Rough figures, taken from calculations and perturbed at random

approximate HSE06 predicts that Cd on Ga's site next to a vacancy of N in wurtzite GaN (P63mc) has a binding energy for Cd_Ga(-1) + v_N(+1) → Cd_Ga–v_N(0) of 2.14 eV.

approximate HSE06 gives the first-neighbour pair formed by Lu on the Hf sublattice and interstitial Li in monoclinic HfO2 (P21/c) (remark: some electrons of Lu_Hf–Li_i(-2) may be the host's own; some electrons of Li_i(-1) may be the host's own) an energy gain upon Lu_Hf(-1) + Li_i(-1) → Lu_Hf–Li_i(-2) of -0.2 eV.